Estimated by a model fitted to DFT

We ran ML-predicted hybrid DFT (HSE06) on a phosphorus-for-oxygen substitution adjacent to an iron-for-aluminum substitution in alpha-Al2O3 [R-3c, no. 167] and found that its binding energy (Fe_Al× + P_O• ⇌ (Fe_Al-P_O)•, positive = bound) is 1.22 eV.
We ran estimated hybrid DFT (HSE06) on interstitial Mn next to interstitial Na in diamond cubic Si [Fd-3m] and found that its binding energy (Fermi energy at the valence band edge, positive = bound) is -0.46 eV.
When an yttrium-for-gallium substitution adjacent to a tungsten-for-gallium substitution in alpha-GaN is calculated with ML-estimated hybrid DFT (HSE06), the binding energy (W_Ga× + Y_Ga× ⇌ (W_Ga-Y_Ga)×, positive = bound) is 0.22 eV.
We ran ML-hybrid DFT (HSE06) on an interstitial lithium atom adjacent to a strontium-for-tin substitution in alpha-SnO and found that its binding energy (neutral pair from neutral constituents, positive = bound) is 0.07 eV.
When an interstitial potassium atom adjacent to a silicon-for-lanthanum substitution in A-La2O3 is calculated with estimated hybrid DFT (HSE06) (remark: shallow levels aren't counted), the (2+/0) transition level above the valence band is 4.54 eV.
When a lutetium-for-hafnium substitution adjacent to an aluminum-for-silicon substitution in hafnon (HfSiO4) is calculated with ML-estimated hybrid DFT (HSE06) (remark: shallow levels aren't counted), the (0/−) acceptor level above the valence band is 0.57 eV.
We ran surrogate hybrid DFT (HSE06) on a rhenium-for-zirconium substitution adjacent to an aluminum-for-zirconium substitution in m-ZrO2 (remark: shallow levels aren't counted) and found that its (2+/+) double donor level above the valence band is 2.43 eV.
We ran estimated hybrid DFT (HSE06) on a tungsten-for-hafnium substitution adjacent to a potassium-for-hafnium substitution in monoclinic ordered Hf0.5Zr0.5O2 [Pc, no. 7] (an ordered alloy) and found that its binding energy (Fermi energy at the conduction band edge, positive = bound) is -1.19 eV.
We ran estimated hybrid DFT (HSE06) on an interstitial lithium atom adjacent to a tellurium-for-oxygen substitution in quartz (SiO2) [P3_221, no. 154] and found that its binding energy (Te_O× + Li_i′ ⇌ (Te_O-Li_i)′, positive = bound) is 1.71 eV.
We ran ML-hybrid DFT (HSE06) on germanium interstitial migration in tetragonal SrTiO3 [I4/mcm, no. 140] (+2 charge state) and found that its migration barrier is 1.06 eV.
We ran estimated hybrid DFT (HSE06) on Fe on In's site next to Si on In's site in InGaZnO4 [P2/m] (an ordered alloy) and found that its binding energy (Fermi energy at mid-gap, positive = bound) is 0.09 eV.
When molybdenum interstitial migration in diamond-cubic Ge [Fd-3m, no. 227] (+2 charge state) is calculated with ML-predicted hybrid DFT (HSE06), the migration barrier is 1.15 eV.
We ran ML-predicted hybrid DFT (HSE06) on Al on Hf's site next to As on O's site in monoclinic HfO2 [P21/c] (remark: shallow levels aren't counted) and found that its (0/2−) transition level above the valence band is 2.91 eV.
When a lithium-for-indium substitution adjacent to a hafnium-for-indium substitution in bixbyite In2O3 is calculated with surrogate hybrid DFT (HSE06) (remark: shallow levels aren't counted), the (2+/+) double donor level below the conduction band is 2.31 eV.
We ran ML-hybrid DFT (HSE06) on a magnesium-for-aluminum substitution adjacent to an arsenic-for-nitrogen substitution in wurtzite AlN [P6_3mc, no. 186] and found that its binding energy (As_N••• + Mg_Al× ⇌ (As_N-Mg_Al)•••, positive = bound) is 2.3 eV.
When silicon interstitial migration in fluorite-type CaF2 [Fm-3m, no. 225] (+4 charge state) is calculated with surrogate DFT (r2SCAN), the migration barrier is 2.29 eV.